Machine-learning estimates, not calculations

- Sc2O3 [Ia-3], La migration by the interstitial mechanism, bixbyite, charge +3: estimated r2SCAN activation energy for migration 2.33 eV
- YF3 [Pnma], cobalt migration by the interstitial mechanism, orthorhombic, charge +3: ML-r2SCAN diffusion barrier 2.04 eV
- SiGe, -1 state of Nb interstitial, ordered zinc-blende: estimated r2SCAN energy barrier for diffusion (excluding formation) 1.86 eV
- fluorite-type NiSi2, interstitial F atoms: ML-r2SCAN activation energy for migration 0.73 eV
- CdTe, 0 state of S_Te–V_Te pair, zinc-blende: ML-estimated HSE06 kinetic barrier to long-range diffusion 1.65 eV
- Si, Cr_i carrying total charge +2, diamond-cubic: ML-estimated r2SCAN rate-limiting migration barrier 0.9 eV
- ZrN, Cr(Zr) diffusing via V(Zr), rock-salt: surrogate r2SCAN hopping barrier for long-range diffusion 3.68 eV
- BeO [P63mc], carbon migration by the vacancy mechanism, wurtzite, on Be's site, paired with a vacancy of Be, charge 0: ML-predicted r2SCAN migration energy 2.58 eV